Estimates, from a fitted model

For each compound: ML-estimated band gap [eV]; ML-estimated thermal conductivity [W/(m K)]; ML-estimated mean atomic volume [Å³]
Cs2VCl6 | 1.74, 0.60, 30
LaBe3P3 (space group P63/mmc) | 0.44, 6.4, 16.1
Tl0.03TePb0.97 | 0.32, 1.80, 33
KSmGeS4 | 3.10, 1.25, 26
Li2MgGeS4 | 3.43, 4.25, 21
Y5As2S9Cl3 | 2.43, 1.37, 24
EuErCuSe3 (space group Pnma) | 1.75, 1.20, 24
CuBiS0.4Se0.6O | 0.90, 0.83, 16.9
RbDyHgSe3 | 2.37, 0.67, 29
RbTeCl3 | 2.30, 0.52, 32
Ga0.03In0.97P | 1.41, 26.3, 25
SrZr2Al2Se8 | 1.69, 0.76, 26
Ce2Tl2Zn2SnSe7 | 1.62, 0.61, 28
Ga1.01Sb0.99Se0.15 | 0.68, 7.4, 28
RbNd0.2Sm0.8O2 | 4.76, 1.88, 18.4
Si0.27Ge0.73 | 0.97, 24.1, 22
Sn0.27Ge0.73S | 1.42, 1.01, 22
ScCd3CoO6 | 2.15, 2.51, 12.1
RbLiTe | 3.01, 1.32, 32
Cu3AsBrO4 | 2.31, 2.33, 14.5
Na6PS5Br | 3.32, 0.97, 23
LaSc3In4O12 | 4.23, 3.43, 12.5
NaP0.3Bi0.7O3 | 2.81, 1.84, 13.8
Cs1.88Li0.12O | 1.83, 0.77, 32